Rough figures, taken from calculations and perturbed at random

Task: estimate the approximate HSE06 result for a nearest-neighbor Si_Hf–H_i pair in hafnium oxide (Pca2_1).
Answer: pair binding energy for neutral defects (isolated defects minus complex) 1.68 eV